Properties predicted by machine learning for real and hypothetical materials

ML-r²SCAN+rVV10 gives WCaSeS3 (P-6m2) (remark: without LO-TO splitting) a highest Γ-point phonon frequency of 468 1/cm.

ML-r²SCAN+rVV10 gives a film of Ti₃Al(0001) on CuInSe₂(110) (remark: this method failed a lab check) a work of separation per unit area of 2.40 J/m².